Values estimated by a neural network (not first-principles results):

## AlGaBr4Cl2 (space group P-31m)
ML-r2SCAN+rVV10 results
static dielectric constant κ: 5.41

## SrHfBr6 (space group P-31m)
ML-PBE0 results
static dielectric constant κ: 6.20

## BaCuScTe2Se (space group Cmcm)
ML-r2SCAN and r2SCAN+rVV10 results
static dielectric constant κ: 18.7

## GdBi(SbO4)2 (space group I-4m2)
ML-r2SCAN meta-GGA results
static dielectric constant κ: 19.1

## Na6Li6MgO7 (space group R-3)
ML-HSE06 hybrid DFT results
static dielectric constant κ: 9.2

## ZnGa2Se2S2 (space group P1)
ML-r2SCAN and r2SCAN+rVV10 results
static dielectric constant κ: 9.1

## Ca6PdO8 (space group Fm-3m)
ML-r2SCAN meta-GGA results
static dielectric constant κ: 10.8

## Cs2Pb2USe6 (space group C2/m)
ML-r2SCAN and r2SCAN+rVV10 results
static dielectric constant κ: 19.0